Formula & Space group & System & Theory & Remark & Result \\
\hline
nickel manganese oxide Ni$_{7}$MnO$_{8}$ & Fm$\bar{3}$m & substitutional fluorine impurity at the oxygen site (F$_{O}$), growth conditions giving the lowest defect formation energy & ML-r2SCAN with HSE06 band edges & further charges may be stable & midgap formation energy 1.07 eV \\
silver titanium vanadium oxide AgTiVO$_{5}$ & C2/m & oxygen vacancy (Vac$_{O}$), growth conditions giving the lowest defect formation energy & ML-r2SCAN with HSE06 band edges & further charges may be stable & midgap formation energy 1.53 eV \\
Be$_{4}$SiAs$_{2}$Se$_{3}$ & I$\bar{4}$m2 & silicon interstitial (Si$_{i}$) & an ML model of the study of a defect (r2SCAN+rVV10, against HSE06's band edges) & further charges may be stable & defect formation energy E$_{f}$ (E$_{F}$ at midgap, most favorable chemical potentials) 4.81 eV \\
Ba-Ca-Bi compound Ba$_{2}$CaBi$_{2}$ & Cmc2$_{1}$ & substitutional potassium impurity at the barium site (K$_{Ba}$), growth conditions giving the lowest defect formation energy & ML-r2SCAN+rVV10 with HSE06 band edges & further charges may be stable & midgap formation energy 0.69 eV \\
Li2B6O9F2 & Cc & O vacancy, in the growth that favours it most & ML-r2SCAN with HSE06 band edges & further charges may be stable & midgap formation energy 2.04 eV \\
Ba$_{2}$TiOF$_{6}$ & Cc & barium vacancy (V$_{Ba}$), growth conditions giving the lowest defect formation energy & ML-r2SCAN with HSE06 band edges & further charges may be stable & midgap formation energy 2.82 eV \\
zinc metagermanate & R3c & substitutional manganese impurity at the germanium site (Mn$_{Ge}$), growth conditions giving the lowest defect formation energy & ML-r2SCAN with HSE06 band edges & further charges may be stable & midgap formation energy 0.28 eV \\
Sr$_{2}$Ge$_{2}$Se$_{5}$ & P2$_{1}$/c & substitutional iodine impurity at the selenium site (I$_{Se}$), growth conditions giving the lowest defect formation energy & ML-r2SCAN+rVV10 with HSE06 band edges & further charges may be stable & midgap formation energy 1.00 eV \\
Sr$_{7}$Sn(BO$_{3}$)$_{6}$ & R$\bar{3}$ & substitutional platinum impurity at the strontium site (Pt$_{Sr}$), growth conditions giving the lowest defect formation energy & ML-r2SCAN with HSE06 band edges & further charges may be stable & midgap formation energy 1.64 eV \\
Sc2Se3 & Fddd & Zr on Sc's site & an ML model of the study of a defect (r2SCAN, against HSE06's band edges, with one trapped carrier's self-interaction removed) & further charges may be stable & defect formation energy E$_{f}$ (E$_{F}$ at midgap, most favorable chemical potentials) -0.46 eV \\
beryllium hafnium fluoride BeHfF$_{6}$ & Cmme & hydrogen in an interstitial position (H$_{i}$), growth conditions giving the lowest defect formation energy & ML-r2SCAN with HSE06 band edges & further charges may be stable & midgap formation energy 1.13 eV \\
zinc fluoride & P4$_{2}$/mnm & substitutional oxygen impurity at the fluorine site (O$_{F}$), growth conditions giving the lowest defect formation energy & ML-r2SCAN with HSE06 band edges & further charges may be stable & midgap formation energy 1.55 eV \\